Surrogate-model predictions

ML-estimated HSE run on HZO (HfZrO4) (Pc), Al-W pair (Al_Hf–W_Hf), alloy with ordered site occupancy finished: binding energy of the complex (positive means attraction) for Fermi level at the host's own trapped hole's level = 0.2 eV
ML-estimated HSE run on β-gallium(III) oxide (C2/m), C-Li pair (C_Ga–Li_i) finished: binding energy of the complex (positive means attraction) for neutral defects = 0.92 eV
estimated HSE run on α-aluminum oxide, Sc-Zr pair (Sc_Al–Zr_Al) finished: binding energy of the complex (positive means attraction) for Sc_Al′ + Zr_Al′ -> (Sc_Al-Zr_Al)′′ = 1.4 eV
ML-HSE run on wurtzite GaN (P63mc), Si on Ga's site next to a vacancy of Ga finished: binding energy of the complex (positive means attraction) for Si_Ga^{•} + V_Ga′′′ -> (Si_Ga-V_Ga)′′ = 1.57 eV
estimated HSE run on tetragonal STO (I4/mcm), N-Na pair (N_O–Na_i) finished: binding energy of the complex (positive means attraction) for neutral defects = 1.93 eV
ML-predicted HSE run on β-silicon nitride (P6_3/m), Fe-Hf pair (Fe_Si–Hf_Si) finished: binding energy of the complex (positive means attraction) for neutral defects = 0.32 eV
ML-HSE run on cubic Sc2O3 (Ia-3), Al on Sc's site next to interstitial K finished: binding energy of the complex (positive means attraction) for Al_Sc^{×} + K_i′ -> (Al_Sc-K_i)′ = 0.67 eV
ML-HSE run on monoclinic hafnia, Ta-Ni pair (Ta_Hf–Ni_i) finished: binding energy of the complex (positive means attraction) for Fermi level at the host's own trapped hole's level = -1.33 eV